Machine-learning estimates, not calculations

When Ag hopping between interstitial positions in hexagonal lanthanum(III) oxide (+2 charge state) is calculated with ML-estimated r²SCAN, the migration barrier is 1.11 eV.

When Ta hopping between interstitial positions in monoclinic zirconium oxide (+3 charge state) is calculated with surrogate r²SCAN, the migration barrier is 2.43 eV.

We ran surrogate HSE on migration of the Zr_C–V_C pair in diamond-cubic carbon (-2 charge state) and found that its migration barrier is 9.29 eV.

When Cr hopping between interstitial positions in wurtzite zinc(II) oxide (neutral) is calculated with ML-r²SCAN, the migration barrier is 1.06 eV.

When Co hopping between interstitial positions in rhombohedral lanthanum aluminum oxide (+3 charge state) is calculated with ML-estimated r²SCAN, the migration barrier is 2.56 eV.

When F hopping between interstitial positions in ordered zinc-blende In0.5Ga0.5As (+1 charge state) is calculated with ML-estimated r²SCAN, the migration barrier is 1.05 eV.

When migration of the Re_Al–V_Al pair in corundum aluminium oxide (+1 charge state) is calculated with estimated r²SCAN, the migration barrier is 3.13 eV.

We ran ML-predicted r²SCAN on vanadium hopping between interstitial positions in bixbyite scandium(III) oxide (+3 charge state) and found that its migration barrier is 2.03 eV.